Calculated results with some random noise added

crystal, space group, system, functional, remark, result
rhombohedral LaAlO3, R-3c, Ca on La's site next to N on O's site, approximate HSE, -, E_bind for (Ca_La–N_O) (q = +3) formed from Ca_La (q = -1) + N_O (q = +4) (energy cost of separating the pair) 1.75 eV
4H-SiC, -, complex of fluorine at an interstitial site and an arsenic dopant on a silicon site (F_i–As_Si), approximate HSE, -, E_bind for neutral defects (energy cost of separating the pair) 3.58 eV
rutile SnO2, P42/mnm, N on O's site next to N on O's site, approximate HSE, -, E_bind for neutral defects (energy cost of separating the pair) 0.35 eV
monoclinic ZrO2, P21/c, Sr on Zr's site next to Y on Zr's site, approximate HSE, the host may rearrange around Sr_Zr–Y_Zr(-1); the host may rearrange around Sr_Zr(0), E_bind for (Sr_Zr–Y_Zr) (q = -1) formed from Sr_Zr (q = 0) + Y_Zr (q = -1) (energy cost of separating the pair) 1.19 eV
wurtzite GaN, -, complex of a phosphorus dopant on a nitrogen site and an iron dopant on a gallium site (PN–FeGa), approximate HSE, -, E_bind for Fermi level at the valence band maximum (energy cost of separating the pair) 0.89 eV
C, "Fd-3m, #227", phosphorus-vacancy complex (VC–PC), approximate HSE, -, E_bind for (P_C–v_C) (q = -1) formed from P_C (q = +1) + v_C (q = -2) (energy cost of separating the pair) 10.12 eV
MgO, Fm-3m, Sc on Mg's site next to a vacancy of O, approximate HSE, -, E_bind for neutral defects (energy cost of separating the pair) 0.17 eV
diamond cubic Si, Fd-3m, B on Si's site next to a vacancy of Si, approximate HSE, -, E_bind for (B_Si–v_Si) (q = 0) formed from B_Si (q = -1) + v_Si (q = +1) (energy cost of separating the pair) 0.8 eV
InGaZnO4, "P2/m, #10", "complex of a missing oxygen atom and a tin dopant on a gallium site (VO–SnGa), ordered alloy", approximate HSE, -, E_bind for Fermi level at the conduction band minimum (energy cost of separating the pair) 1.34 eV
zinc-blende GaAs, F-43m, Ga on As's site next to Zn on Ga's site, approximate HSE, -, E_bind for (Ga_As–Zn_Ga) (q = -2) formed from Ga_As (q = -1) + Zn_Ga (q = -1) (energy cost of separating the pair) -0.16 eV
ordered Hf0.5Zr0.5O2, "Pc, #7", "complex of an aluminum dopant on a hafnium site and an aluminum dopant on a hafnium site (AlHf–AlHf), ordered alloy", approximate HSE, the host may rearrange around Al_Hf–Al_Hf(0), E_bind for (Al_Hf–Al_Hf) (q = 0) formed from Al_Hf (q = 0) + Al_Hf (q = 0) (energy cost of separating the pair) 1.72 eV
HfO2, "Pca21, #29", complex of a magnesium dopant on a hafnium site and an aluminum dopant on a hafnium site (MgHf–AlHf), approximate HSE, the host may rearrange around Al_Hf–Mg_Hf(-1); the host may rearrange around Mg_Hf(0), E_bind for (Al_Hf–Mg_Hf) (q = -1) formed from Al_Hf (q = -1) + Mg_Hf (q = 0) (energy cost of separating the pair) 0.6 eV
α-quartz SiO2, -, complex of a phosphorus dopant on a silicon site and a carbon dopant on an oxygen site (PSi–CO), approximate HSE, the host may rearrange around C_O–P_Si(+3); C_O–P_Si(+3) may not be converged, E_bind for (C_O–P_Si) (q = +3) formed from C_O (q = +2) + P_Si (q = +1) (energy cost of separating the pair) -1.47 eV
β-Si3N4, P63/m, B on Si's site next to C on N's site, approximate HSE, -, E_bind for (B_Si–C_N) (q = +1) formed from B_Si (q = 0) + C_N (q = +1) (energy cost of separating the pair) 1.38 eV
beta-Ga2O3, "C2/m, #12", complex of an indium dopant on a gallium site and an indium dopant on a gallium site (InGa–InGa), approximate HSE, -, E_bind for neutral defects (energy cost of separating the pair) 0.23 eV
rutile GeO2, P42/mnm, Ga on Ge's site next to a vacancy of O, approximate HSE, -, E_bind for (Ga_Ge–v_O) (q = -1) formed from Ga_Ge (q = -1) + v_O (q = 0) (energy cost of separating the pair) 0.68 eV
tetragonal SrTiO3, -, complex of a missing titanium atom and a niobium dopant on a titanium site (VTi–NbTi), approximate HSE, "sensitive to the host's soft mode; the perfect host can distort, which the reference lacks; Nb_Ti–v_Ti can rearrange into a lower defect; v_Ti can rearrange into a lower defect", E_bind for (Nb_Ti–v_Ti) (q = -3) formed from Nb_Ti (q = +1) + v_Ti (q = -4) (energy cost of separating the pair) 0.13 eV
sapphire (Al2O3), -, complex of a zinc dopant on an aluminum site and a chlorine dopant on an oxygen site (ZnAl–ClO), approximate HSE, -, E_bind for (Cl_O–Zn_Al) (q = +1) formed from Cl_O (q = +1) + Zn_Al (q = 0) (energy cost of separating the pair) 0.64 eV
h-BN, P63/mmc, vacancy of B next to a vacancy of N, approximate HSE, v_B can rearrange into a lower defect, E_bind for (v_B–v_N) (q = 0) formed from v_B (q = -1) + v_N (q = +1) (energy cost of separating the pair) 4.97 eV
CuAu-I ordered InGaAs2, P-4m2, "S on As's site next to a vacancy of Ga, an ordered alloy", approximate HSE, v_Ga can rearrange into a lower defect, E_bind for (S_As–v_Ga) (q = -2) formed from S_As (q = +1) + v_Ga (q = -3) (energy cost of separating the pair) 1.37 eV
wurtzite AlN, P63mc, Be on Al's site next to Mg on Al's site, approximate HSE, -, E_bind for Fermi level in the middle of the gap (energy cost of separating the pair) -0.81 eV
diamond-cubic Ge, "Fd-3m, #227", complex of hydrogen at an interstitial site and a tin substitutional (H_i–Sn_Ge), approximate HSE, -, E_bind for Fermi level in the middle of the gap (energy cost of separating the pair) -0.05 eV
wurtzite ZnO, -, complex of hydrogen at an interstitial site and a nitrogen dopant on an oxygen site (H_i–N_O), approximate HSE, -, E_bind for Fermi level at the conduction band minimum (energy cost of separating the pair) 1.37 eV
zinc-blende GaSb, -, complex of a missing antimony atom and a silicon dopant on an antimony site (VSb–SiSb), approximate HSE, Si_Sb–v_Sb can rearrange into a lower defect; v_Sb can rearrange into a lower defect, E_bind for Fermi level at the valence band maximum (energy cost of separating the pair) 0.72 eV